Estimates, from a fitted model

For each compound: ML-estimated bandgap [eV]; ML-estimated Debye temperature [kelvins]; ML-estimated hardness H [GPa]
hexagonal HfNb0.02Re0.98O4 (P-6m2) = 1.2 447 13
W0.99Mo0.01O3 (P21/c) = 2.7 345 6.6
Tl6SnSb2Se8 = 1.1 123 0.65
Ba2GeTe2S1.96Se0.04 = 1.7 176 1.9
SrCa2Ge3O9 = 4.8 466 7.6
orthorhombic ClOPd (Pmmn) = 1.3 213 3.0
orthorhombic BFeO4Sr (Pnma) = 2.3 465 7.7
SrGd3MnSbO5 = 1.3 303 6.5
K2Pr2Se9As2 = 1.7 180 1.4
Ge2Sb2S4Se = 1.5 226 1.1
cubic Na8GeSb4 (Fd-3m) = 0.66 211 1.7
N2H8SnI2.1Cl3.9 = 2.5 172 0.8
Cs2NaI3 = 5.5 120 0.23
Y0.95Gd0.05CuTe2 = 0.8 208 2.0
Mg2Ge0.7Si0.3 = 0.71 498 5.3
Mn0.18Zn0.82S = 3.5 318 2.2
InAg(MoO4)2 = 2.8 299 4.5
Sr2MnReO6 = 0.71 398 9
Te0.9O0.1 = 0.56 149 1.0
Si3Ru2Br18 = 2.1 118 1.2
Cd2Te3O8 = 3.7 235 2.7
AgGa0.65In0.35Se2 = 1.6 187 1.8
Bi4Ge3O6Se6 = 1.1 227 1.9
AuBr0.7Cl2.3 = 1.7 119 0.73